# Learned estimates of DFT results (not calculations)

Compound & Space group & Method & Electron effective mass [m_e] \\
\hline
TaPdBaKO$_{6}$ & P6$_{3}$mc, No. 186 & ML-r2SCAN+rVV10 & 1.09 \\
Ta$_{6}$Zr$_{2}$O$_{19}$ & P6$_{3}$/mcm, No. 193 & ML-r2SCAN & 1.56 \\
Cs4K3RbSn4S12 & P-1 & ML-r2SCAN+rVV10 & 0.48 \\
Na2HgSiO4 & I41/a & ML-r2SCAN & 0.49 \\